Estimates for ideal, clean interfaces

| formula | theory | remark | interface separation energy [J/m2] |
|---|---|---|---|
| NbAs2(10-1)/AlPO4(0001) junction | ML-predicted r²SCAN+rVV10 | this method failed a lab check: work of separation | 0.7 |
| YN(100)/Ge3N4(10-10) junction | ML-predicted r²SCAN+rVV10 | - | 1.8 |
| NiAs(10-11)/Y2BiO2(103) junction | ML-predicted r²SCAN+rVV10 | - | 1.4 |
| VH2(110)/Ta3B2(100) junction | ML-predicted r²SCAN+rVV10 | - | 3.9 |